Estimates for ideal, clean interfaces

At the surrogate r2SCAN+rVV10 level, P63/mmc Ru(0001) on P6/mmm LaCu2(0001) shows a work of separation of 3.64 J/m². At the surrogate r2SCAN+rVV10 level, SrMg2N2(0001) (P-3m1) covered by In(101) (I4/mmm) (remark: this method failed a lab check: work of separation) shows a work of separation of 0.88 J/m². According to surrogate r2SCAN+rVV10, TiNb3O6(10-11) (R-3) covered by Si3Ge(112) (P-4m2) [diamond structure (110)] has a work of separation of 1.77 J/m². According to surrogate r2SCAN+rVV10, W5Si3(100) (I4/mcm) covered by HoTe(100) (Fm-3m) has a work of separation of 1.9 J/m².